A fitted model's guesses for known or invented materials (not calculations):

Calculations on AgCuSi₂S₄ (space group I-42m, tetragonal) with ML-r²SCAN yield a largest thickness coupling k2 of 0.19 %.